Approximate values from a learned model for known or invented materials (not simulated directly).

ML-DFT (r2SCAN) gives V2Pd13 in P-1 (remark: without LO-TO splitting) a highest zone-center phonon of 240 cm⁻¹.
ML-DFT (r2SCAN) predicts that Ag3Sn in Pmmn (remark: without LO-TO splitting) has a highest zone-center phonon of 152 cm⁻¹.
ML-r2SCAN with HSE06 band edges gives Be5Au in contact with Si (110), with segregated Sn (remark: this method failed a lab check) an electron barrier of 0.5 eV.
ML-r2SCAN+rVV10 gives RbBiBr4 in C2/c, No. 15 a predicted band gap of 3.5 eV.
ML-r2SCAN+rVV10 with HSE06 band edges predicts that ZrTe2/monolayer MoSi2N4 (remark: this method failed a lab check) has an electron barrier of 1.4 eV.
ML-DFT (r2SCAN) gives K2Os(PO)(PO2)2Cl3 in P21/m a hole mass of 8 m_e.
ML-HSE06 + SOC predicts that the interface of In0.0625Al0.125Ga0.8125As0.875Sb0.125 with InxGa1−xP (x = 0.625) (substrate: GaAs(001)) (remark: this method failed a lab check) has a hole barrier from the first layer into the second of 0.6 eV.
an ML model of the study of a defect (r2SCAN, against HSE06's band edges) gives a sulfur monovacancy (VS) in Tm2Ag48HgS26 in P4/nmm, No. 129 (remark: further charges may be stable) a defect's formation energy in mid-gap, under the growth that favours it of 1.1 eV.
ML-r2SCAN+rVV10 gives Sc4MnZn4Fe3S16 in P-3m1 (remark: without LO-TO splitting) a highest zone-center phonon of 389 cm⁻¹.
an ML model of a dielectric-dependent hybrid + SOC predicts that Ba0.5Ca0.5Hf0.25Ti0.75O3/BaHf0.25Ti0.75O3 on Sr0.5Pb0.5Hf0.5Sn0.5O3(001) (remark: this method failed a lab check) has a hole barrier from the first layer into the second of 0.0 eV.
ML-HSE06 + SOC gives the interface of Al0.875Ga0.125As0.3125P0.6875 with GaSb (substrate: InP(001)) (remark: this method failed a lab check) a hole barrier from the first layer into the second of -1.3 eV.
ML-r2SCAN+rVV10 predicts that ZrTe2/monolayer GeS has a unrelaxed work of separation of 0.3 J/m².